* KIn5Se8 (No. 12): ML-r²SCAN+SOC α (VB spin splitting) 0.0000 eV Å